| Crystal | Symmetry | Case | Method | Remark | Result |
|---|---|---|---|---|---|
| AlAuBe₂Te₄ | I4̄2m, no. 121 | interstitial hydrogen | an ML model of the study of a defect (r2SCAN, against HSE06's band edges) | further charges may be stable | defect's formation energy in mid-gap, under the growth that favours it 1.5 eV |
| chalcopyrite zinc tin antimonide | - | interstitial hydrogen, under the most favorable growth conditions for the defect | ML-r2SCAN+rVV10 with HSE06 band edges | further charges may be stable | formation energy with Fermi level in mid gap 1.8 eV |
| ZrSnO4 | Cmmm | interstitial Sm | an ML model of the study of a defect (r2SCAN, against HSE06's band edges) | further charges may be stable | defect's formation energy in mid-gap, under the growth that favours it 2.2 eV |
| diantimony triselenide (Sb₂Se₃) | R3̄m, no. 166 | magnesium-for-antimony substitution, under the most favorable growth conditions for the defect | ML-r2SCAN+rVV10 with HSE06 band edges | further charges may be stable | formation energy with Fermi level in mid gap -0.3 eV |
| BeSiO3 | Ibam | interstitial H | an ML model of the study of a defect (r2SCAN, against HSE06's band edges) | further charges may be stable | defect's formation energy in mid-gap, under the growth that favours it 1.9 eV |
| Y₂TeSe₂ | R3̄m, no. 166 | nitrogen-for-tellurium substitution, under the most favorable growth conditions for the defect | ML-r2SCAN+rVV10 with HSE06 band edges | further charges may be stable | formation energy with Fermi level in mid gap 1.8 eV |
| Cu₆Th₃Ba₃Sb₈ | Immm, no. 71 | lanthanum-for-barium substitution, under the most favorable growth conditions for the defect | ML-r2SCAN+rVV10 with HSE06 band edges | further charges may be stable | formation energy with Fermi level in mid gap 0.5 eV |
| ordered Mg₀.₂₅Zn₀.₇₅O | Cm, no. 8 | chlorine-for-oxygen substitution, under the most favorable growth conditions for the defect | ML-r2SCAN with HSE06 band edges | further charges may be stable | formation energy with Fermi level in mid gap -0.3 eV |
| tungsten sulfide selenide (WSeS) | P6̄m2, no. 187 | fluorine-for-selenium substitution, under the most favorable growth conditions for the defect | ML-r2SCAN+rVV10 with HSE06 band edges | further charges may be stable | formation energy with Fermi level in mid gap 1.3 eV |
| thoreaulite (Ta₂SnO₆) | - | chlorine-for-oxygen substitution | an ML model of the study of a defect (r2SCAN, against HSE06's band edges, with one trapped carrier's self-interaction removed) | further charges may be stable | defect's formation energy in mid-gap, under the growth that favours it 1.7 eV |
| ordered Hg₀.₂₅Zn₀.₇₅Te | Pmn2₁, no. 31 | tellurium vacancy defect, under the most favorable growth conditions for the defect | ML-r2SCAN+rVV10 with HSE06 band edges | further charges may be stable | formation energy with Fermi level in mid gap 1.8 eV |
| In₂Ba₄Te₂Se₅ | P4/mbm, no. 127 | tin-for-indium substitution, under the most favorable growth conditions for the defect | ML-r2SCAN+rVV10 with HSE06 band edges | further charges may be stable | formation energy with Fermi level in mid gap 0.5 eV |